These calculated values have been blurred a little, so none is exact

| crystal | space group | system | method | remark | result |
|---|---|---|---|---|---|
| tetragonal HfSiO₄ | I4₁/amd, no. 141 | Si antisite on the Hf site neighboring a Si antisite on the Hf site (SiHf–SiHf) | approximate HSE | - | (+1/0) thermodynamic transition level below the conduction band edge 6.16 eV |
| β-Ga₂O₃ | - | Ca on the Ga site neighboring In on the Ga site (CaGa–InGa) | approximate HSE | - | binding energy of the complex (Fermi level in the middle of the gap, energy released on pairing) 0.24 eV |
| beta-Si₃N₄ | - | P on the Si site neighboring a Si antisite on the N site (PSi–SiN) | approximate HSE | P_Si–Si_N(-2) can rearrange into a lower defect; P_Si–Si_N can rearrange into a lower defect | binding energy of the complex (P_Si (q = -1) + Si_N (q = -1) → (P_Si-Si_N) (q = -2), energy released on pairing) 3.04 eV |
| orthorhombic HfO₂ (hafnium oxide) | Pca2₁, no. 29 | N on the O site neighboring H in an interstitial position (N_O–Hᵢ) | approximate HSE | the host may rearrange around N_O–H_i(+6); N_O–H_i(+6) may not be converged; the host may rearrange around N_O(+5); N_O(+5) may not be converged | binding energy of the complex (N_O (q = +5) + Hᵢ (q = +1) → (N_O-Hᵢ) (q = +6), energy released on pairing) -0.27 eV |